Machine-learning estimates, not calculations

tetragonal CuGaSe2(103) covered by hexagonal Ti(0001)
functional: surrogate r²SCAN+rVV10
remark: this method failed a lab check: work of separation
work of separation: 2.94 J/m^2

cubic MgAg(100) covered by α-Co2Si(100)
functional: surrogate r²SCAN+rVV10
work of separation: 3.03 J/m^2

orthorhombic CuSbS2(001) covered by cubic Cu3Au(100)
functional: surrogate r²SCAN+rVV10
remark: this method failed a lab check: work of separation
work of separation: 1.45 J/m^2

hexagonal NbSe2(0001) covered by cubic Laves phase MgCu2(100)
functional: surrogate r²SCAN+rVV10
work of separation: 1.55 J/m^2

orthorhombic Ag2SiO3(001) covered by monoclinic MgV2O6(10-1)
functional: surrogate r²SCAN+rVV10
work of separation: 0.57 J/m^2

hexagonal GaN(11-20) covered by orthorhombic CaSnO3(100)
functional: surrogate r²SCAN+rVV10
work of separation: 1.73 J/m^2

rhombohedral TiNb3O6(10-11) covered by CrB-type TaB(010)
functional: surrogate r²SCAN+rVV10
remark: this method failed a lab check: work of separation
work of separation: 2.38 J/m^2

tetragonal MgSiAs2(101) covered by orthorhombic Cr3C2(001)
functional: surrogate r²SCAN+rVV10
remark: this method failed a lab check: work of separation
work of separation: 2.4 J/m^2

Au(111)/V-ended A15-structured V3Si(111) interface
functional: surrogate r²SCAN+rVV10
remark: this method has passed no lab check, and failed one on pairs that react
work of separation: 3.42 J/m^2

cubic GaAs(100) covered by B1 TbTe(100)
functional: surrogate r²SCAN+rVV10
remark: this method failed a lab check: work of separation
work of separation: 1.07 J/m^2

zircon-type HfSiO4(100) covered by tetragonal CdGeAs2(101)
functional: surrogate r²SCAN+rVV10
work of separation: 0.51 J/m^2

Cmcm HfSi2(021) on P63/mmc Tl(10-10)
functional: surrogate r²SCAN+rVV10
work of separation: 1.11 J/m^2

P63/mmc V2GaC(10-10) on I-42d AgInS2(101)
functional: surrogate r²SCAN+rVV10
remark: this method failed a lab check: work of separation
work of separation: 1.16 J/m^2

orthorhombic Pd7Se4(010) covered by pyrochlore Bi2Ir2O7(110)
functional: surrogate r²SCAN+rVV10
work of separation: 1.98 J/m^2

P21/c As2Se3(010) on P-4m2 InGaAs2(100) [zincblende (110)]
functional: surrogate r²SCAN+rVV10
work of separation: 0.4 J/m^2

cubic CsAu(110) covered by cubic ErNiSb(110)
functional: surrogate r²SCAN+rVV10
work of separation: 1.16 J/m^2

hexagonal Hf(0001) covered by hexagonal Cr2AlC(0001)
functional: surrogate r²SCAN+rVV10
work of separation: 4.96 J/m^2

Pb(111) on Pt-ended PtCoO2(0001) (delafossite structure)
functional: surrogate r²SCAN+rVV10
remark: this method has passed no lab check, and failed one on pairs that react
work of separation: 3.54 J/m^2

tetragonal Nb5Se4(100) covered by cubic NiAl(110)
functional: surrogate r²SCAN+rVV10
work of separation: 0.79 J/m^2

body-centered cubic W(100) covered by monoclinic Pt6Si5(001)
functional: surrogate r²SCAN+rVV10
work of separation: 5 J/m^2

Ni(111)/olivine-structured BeAl2O4(100) interface
functional: surrogate r²SCAN+rVV10
remark: this method failed a lab check: a work of adhesion's change between two substrates
work of separation: 1.8 J/m^2

scheelite-type SrZnF4(001) covered by orthorhombic SiS2(010)
functional: surrogate r²SCAN+rVV10
work of separation: 0.39 J/m^2

tetragonal SrGa4(101) covered by face-centered cubic Al(111)
functional: surrogate r²SCAN+rVV10
work of separation: 1.5 J/m^2

rhombohedral B(10-11) covered by orthorhombic TlAgTe(001)
functional: surrogate r²SCAN+rVV10
work of separation: 1.68 J/m^2